Rough figures, taken from calculations and perturbed at random.

The n-SBH change obtained with approximate HSE06 (VASP, unrelaxed, k points: 4) for Si-site P at the junction of amorphous Ti0.50(Si,Ge)0.50 with Si0.5Ge0.5 (sample no. 1, layer 3, site no. 1, local environment: 2 Ge, 2 Si) is about -0.76 eV.
If you need the n-SBH change for sample 4 of the contact of amorphous Ni0.50Si0.50 on silicon with Si replaced by Sn at plane 4, site 3 (4 Si neighbours), approximate HSE06+SOC gives about -0.01 eV.
System: Al for Si in plane 3 (site 1, with 1 Ge and 3 Si as neighbours) at a contact of amorphous Ti0.50(Si,Ge)0.50 on Si0.5Ge0.5, wide sample 3; functional: approximate r2SCAN (VASP, unrelaxed); n-SBH change: about 0.23 eV.
Modelling As for Si in plane 4 (site 4, with 4 Si as neighbours) at a contact of amorphous Ti0.50Si0.50 on Si, sample 14 with approximate HSE06 (VASP, unrelaxed), one finds that the n-SBH change is about -0.69 eV.
At the approximate r2SCAN (VASP, relaxed) level, the n-SBH change for Sn_Si in the film at the a-Ti0.50Si0.50/Si interface (sample 14, site 10, neighbors: 6 Ti, 3 Si) is about -0.07 eV.
For a system consisting of sample 3 of the contact of amorphous Co0.50Si0.50 on silicon with Si replaced by Ga at plane 3, site 4 (4 Si neighbours), the approximate r2SCAN (Ansatz, on VASP's structure) n-SBH change is about 0.50 eV.
Q: What is the approximate r2SCAN (VASP, relaxed) n-SBH change for interstitial B in the amorphous film of an a-Ti0.50(Si,Ge)0.50/Si0.5Ge0.5 contact (site 3, 3 Ti, 4 Ge and 1 Si neighbors, sample 16)? A: -0.2 eV.
The n-SBH change for Si-site Ga at the junction of amorphous Ti0.50(Si,Ge)0.50 with Si0.5Ge0.5 (sample no. 14, layer 4, site no. 1, local environment: 2 Ge, 2 Si), according to approximate r2SCAN (VASP, unrelaxed), is about 0.74 eV.
Next is sample 20 of the contact of amorphous Ti0.50Si0.50 on silicon with Si replaced by B at plane 5, site 2 (4 Si neighbours), where approximate r2SCAN (VASP, relaxed, k points: 4) puts the n-SBH change at 0.87 eV.
In the case of wide sample 6 of Si0.5Ge0.5 contacted by amorphous Ti0.50(Si,Ge)0.50 with Se substituted for Si at site 3 of plane 3 (coordination: 4 Si), the n-SBH change from approximate HSE06+SOC is -0.50 eV.
With exchange and correlation described by approximate r2SCAN (VASP, unrelaxed), the n-SBH change for S replacing Si in atomic plane 1 of the interface between amorphous Ti0.50Si0.50 and Si (site 6, coordinated to 4 Ti and 3 Si, wide sample 1) is about -0.1 eV.
